crystal, symmetry, case, functional, result
Sc2HgS4, "Fd-3m, #227", "neutral missing S atom, S-rich chemical potentials", ML-r²SCAN+rVV10, E_form 1.83 eV
ScMg6YAs6, "P-3m1, #164", (11-21) surface plane, ML-r2SCAN, valence band maximum below the vacuum level 4.33 eV
C6H26As2Mn3N8Te6, "P-1, #2", -, ML-r²SCAN+rVV10, hole effective mass m_p* 3.3 m_e
InMgCaGeAs, "P3m1, #156", -, ML-r2SCAN, r2SCAN electronic dielectric constant 13.3